CHF2KO4S2 [P21/c] by ML-r2SCAN+rVV10 => electron effective mass m* 5 m_e